Estimates, from a fitted model

Columns: ML-estimated lattice constant c [ångströms]; ML-estimated highest phonon frequency [cm⁻¹]; ML-estimated thermal conductivity [W/(m K)]; ML-estimated formation enthalpy per atom [eV/atom]; ML-estimated melting point [K]
hexagonal NaNiLaV2O11 (P6122) | 10.8, 948, 1.88, -2.20, 1179
tetragonal HoPt2P2 (I4/mmm) | 9.5, 464, 17.3, -1.04, 1777
YCo11Pd (I4/mmm) | 5.3, 305, 27.6, -0.12, 1589
VI1.15F0.85 (P-3m1) | 7.8, 373, 2.12, -1.70, 1201
tetragonal BaCuAl3 (I4mm) | 10.8, 291, 29.1, -0.31, 1217
tetragonal CeCu2Si0.51Ge1.49 (I4/mmm) | 10.8, 347, 16.9, -0.57, 1551
rhombohedral K3SbSe3.9Te0.1 (R3c) | 9.7, 251, 0.58, -0.97, 852
tetragonal CsCdAs (P4/nmm) | 8.4, 169, 1.40, -0.50, 1081
tetragonal Ba2CaHgS2O6 (P4/mmm) | 10.3, 892, 1.25, -2.29, 1331
Mg3Ru (I4/mmm) | 10.1, 314, 21.5, -0.08, 1173
tetragonal CeAl2BNi2 (P4/mmm) | 5.5, 609, 22.1, -0.59, 1652
tetragonal TmAgAs2 (P4/nmm) | 9.2, 210, 17.2, -0.77, 1328
trigonal LiCdCrCl6 (P-31c) | 14.4, 355, 1.25, -1.53, 824
trigonal CsCu3S2 (P-3m1) | 6.8, 350, 0.75, -0.64, 1056
hexagonal K3DyTi2O7 (P63/mcm) | 12.8, 834, 1.44, -3.01, 1605
Sr2TlAgTe4 (I-42m) | 10.0, 159, 1.14, -1.01, 1133
rhombohedral MgSc2AlO6 (R-3c) | 14.3, 728, 6.8, -3.61, 2164
EuGe2 (P6/mmm) | 6.7, 219, 8.5, -0.62, 1334
tetragonal Rb3ZnH3 (P42/mnm) | 9.7, 862, 1.35, -0.29, 629
VGa2 (P6422) | 4.51, 298, 5.01, -0.20, 1312
LuMn6Si6 (P6/mmm) | 7.7, 463, 7.0, -0.43, 1693
tetragonal BaNiGeH (P4/nmm) | 9.0, 861, 10.3, -0.54, 1113
tetragonal NdCu4B4 (I41/acd) | 11.3, 780, 26.5, -0.24, 1606
hexagonal LaNi3.6BRu0.4 (P6/mmm) | 8.2, 504, 18.8, -0.40, 1560